Estimates from a network trained on simulations for materials that may not exist

Formula  Symmetry  Method  ε$_{s}$
Li$_{2}$MnGaSiBiTe$_{7}$  P3  ML-r²SCAN and r²SCAN+rVV10  14.1
FrCu2ICl2  P21/m  ML-r²SCAN and r²SCAN+rVV10  6.42
V$_{3}$UO$_{10}$  P-1  ML-r²SCAN+U and PBEsol+U  37.7
NaGa2AgGe2O8  R3c  ML-r²SCAN  6.09
Mo$_{3}$Hf$_{4}$Sr$_{8}$O$_{25}$  P2$_{1}$  ML-r²SCAN and HSE06  44.7
Lu$_{2}$O$_{2}$Te  Amm2  ML-r²SCAN  19.4
Co$_{2}$Al$_{3}$S$_{2}$O$_{12}$  P-1  ML-PBEsol+U  8.1
HgCaGeSe$_{4}$  Ama2  ML-r²SCAN and r²SCAN+rVV10  15.6
Na$_{2}$NHSO$_{3}$  Pccn  ML-r²SCAN  5.45
SrBaTeO  R3m  ML-r²SCAN and r²SCAN+rVV10  13.1
CaBi4Si3O13  P63  ML-r²SCAN and PBEsol+U  26.8
Ba2V4SnTeO14  Pbcm  ML-r²SCANh  13.4
Ga2SnWO6  R3  ML-r²SCAN  23.4
Ti$_{2}$Cu$_{2}$Gd$_{2}$Mg$_{2}$O$_{11}$  Pmc2$_{1}$  ML-r²SCAN+U, with HSE06's ε∞  27.2
Sr2LaGa3HfSi2O14  C2  ML-HSE06  14.5
MgTiO$_{4}$  Pmc2$_{1}$  ML-r²SCAN+U+rVV10 and HSE06  13.9